{"compound": "Zn0.375Cd0.625S0.4375Te0.5625/MgSTe (Te fraction 0.4375) heterojunction, pseudomorphic on InP(110)", "method": "ML-HSE06 + SOC", "remark": "this method failed a lab check", "VBO (Zn0.375Cd0.625S0.4375Te0.5625 − MgS0.5625Te0.4375) [eV]": 0.61}
{"compound": "Ti3SiC2(0001) on top of Cs2ZrCl6(111)", "method": "ML-r²SCAN+rVV10 with HSE06 band edges", "remark": "this method failed a lab check", "ΦBn [eV]": 0.39}
{"compound": "HMoO4", "space_group": "Cmm2, No. 35", "method": "ML-r²SCAN+U, with HSE06's ε∞", "static dielectric constant ε0": 12.3}
{"compound": "AlTeF", "space_group": "P4/nmm", "method": "ML-G0W0 with spin-orbit coupling", "estimated band gap [eV]": 2.99}